{"compound": "rhombohedral GaSiS", "space_group": "No. 166", "method": "ML-r2SCAN+rVV10", "hole mass [m_e]": 0.4}
{"compound": "rhombohedral SO3", "space_group": "No. 167", "method": "ML-DFT (r2SCAN)", "hole mass [m_e]": 2.3}
{"compound": "CsK5Mg6F18", "space_group": "P4/mmm", "method": "ML-DFT (r2SCAN)", "hole mass [m_e]": 6}
{"compound": "tetragonal Ba5Nd8Fe4O21", "space_group": "No. 87", "method": "ML-r2SCAN+U", "hole mass [m_e]": 24}
{"compound": "HgNi4O8", "space_group": "R-3m", "method": "ML-r2SCAN+U", "hole mass [m_e]": 2.1}
{"compound": "trigonal CaHfWO6", "space_group": "No. 163", "method": "ML-DFT (r2SCAN)", "hole mass [m_e]": 4}
{"compound": "ScGeAmO6", "space_group": "P312", "method": "ML-DFT (r2SCAN)", "hole mass [m_e]": 4}
{"compound": "hexagonal SrNb4S11", "space_group": "No. 182", "method": "ML-DFT (r2SCAN)", "hole mass [m_e]": 1.6}
{"compound": "monoclinic RbKPbO3", "space_group": "No. 15", "method": "ML-DFT (r2SCAN)", "hole mass [m_e]": 5}
{"compound": "monoclinic Lu(ZrO3)F", "space_group": "No. 11", "method": "ML-DFT (r2SCAN)", "hole mass [m_e]": 2.7}
{"compound": "orthorhombic BaMgMoO5", "space_group": "No. 19", "method": "ML-DFT (r2SCAN)", "hole mass [m_e]": 8}
{"compound": "TlCrSn2Se7", "space_group": "C2", "method": "ML-r2SCAN+rVV10", "hole mass [m_e]": 1.6}
{"compound": "triclinic Sc3TaCu2WO13", "space_group": "No. 2", "method": "ML-DFT (r2SCAN)", "hole mass [m_e]": 2.6}
{"compound": "cubic Co4B6O13", "space_group": "No. 217", "method": "ML-r2SCAN+U", "hole mass [m_e]": 14}
{"compound": "CaAl2Sb2O7", "space_group": "R32", "method": "ML-DFT (r2SCAN)", "hole mass [m_e]": 2.3}
{"compound": "monoclinic Ti20BeV7Ge2O50", "space_group": "No. 7", "method": "ML-r2SCAN+U", "hole mass [m_e]": 17}